Estimated by a model fitted to DFT

Calculations on the (Ga_O + Hf_Y) complex in cubic yttrium oxide [Ia-3] with ML-DFT-HSE06 yield a binding energy Eb for EF at midgap (positive = bound) of 0.46 eV.

Calculations on interstitial F next to interstitial K in 4H-SiC [P63mc] with ML-DFT-HSE06 yield a binding energy Eb for (F_i–K_i) (q = +2) from F_i (q = +1) + K_i (q = +1) (positive = bound) of 0.12 eV.